To the reader: each result here is what a machine-learned model estimates the named functional would give, not a calculation or measurement. Some random noise has been added.

According to estimated HSE06, the defect binding energy (pair and separate parts all uncharged, positive means bound) for the 1NN complex of a single H atom replacing O with substitutional P on the Sc site in Sc2O3 (Ia-3) equals 2.73 eV.
The estimated HSE06 functional places the defect-defect binding energy for Sb on the O sublattice as a nearest neighbour of interstitial Zr in Al2O3 (C2/m) (remark: all defects neutral) at 4.2 eV.
With estimated r2SCAN, the interfacial segregation energy (energy at the preferred interface site, taking the semiconductor interior as zero) for a single Nb interstitial at the buried interface of amorphous TaYO4-covered Si(001) (remark: an idealized interface; a learned potential made the glass) is about 0.17 eV.
Estimated r2SCAN+rVV10 puts the work of adhesion (energy per area to part the interface into relaxed surfaces, leaving the impurity where the energy is lower) for La(111) on Ti-ended TiB2(0001) (aluminium diboride structure) with Cl at a dose of 9.5e14 cm^-2 between them (remark: this method has passed no lab check, and failed one on pairs that react) at 1.2 J/m2.
With the estimated HSE06 functional, the pair binding energy (neutral charge states, negative if unbound) for SiGe (F-43m) containing W at a site normally held by Ge and the La-on-Ge substitution as nearest neighbours works out to 1.1 eV.
The dopant segregation energy (best interface site relative to the semiconductor interior, negative if the interface is preferred) obtained with estimated r2SCAN for Nb on SiGe(110) with one Hf atom in an interstitial position at the interface (remark: an idealized interface) is -4.1 eV.
With the estimated r2SCAN functional, the interfacial segregation energy (energy at the preferred interface site, taking the semiconductor interior as zero) for one S atom in an interstitial position where amorphous TiO2 meets Si(001) (remark: an idealized interface; a learned potential made the glass) works out to -2.2 eV.
Density functional theory with estimated r2SCAN puts the bulk-to-interface segregation energy for the Au2Ga (relaxed from COD 1510410)/Si(110) heterointerface hosting an interstitial Mn atom (remark: an idealized interface) at -1.0 eV.
The short answer is that the estimated r2SCAN minimum segregation energy (interface minus semiconductor interior, at the most favourable site) for interstitial Cl at the Ge(110) face beneath a layer of Mo3Si (remark: an idealized interface) is -2.8 eV.
For one H atom in an interstitial position bound to a single N4V defect in silicon, the estimated HSE06 interstitial detachment energy (cost of moving the added interstitial far from the cluster, all species neutral) is about 1.65 eV.
The interface segregation energy that estimated r2SCAN assigns to an extra Pd atom between lattice sites at the boundary between Si(001) and a film of Al (remark: an idealized interface) is -2.1 eV.
When a complex of the C_i defect and a single Li interstitial at nearest-neighbour separation in zinc-blende ZnSe is treated with estimated HSE06, the binding energy (separated minus paired, all defects neutral) is 1.6 eV.
With exchange and correlation described by estimated r2SCAN+rVV10, the relaxed film-substrate work of separation for the W(110)/NbN(110) (rock salt structure) stack with B at a dose of 9.7e14 cm^-2 between the layers (remark: this method has passed no lab check, and failed one on pairs that react) is 4.58 J/m².
For one Nb atom in an interstitial position held at a dopant-vacancy complex of composition Al4V in silicon, we find the estimated HSE06 interstitial trapping energy (energy before capture minus energy after, neutral charge states throughout) to be 2.18 eV.
For the relaxed interfacial work of separation for the NiAl(110)/Al-ended Ti2AlC(0001) (211 MAX structure) stack with 1/2 ML of Cl between the layers (remark: this method has passed no lab check, and failed one on pairs that react), the estimated r2SCAN+rVV10 value is 0.4 J/m2.
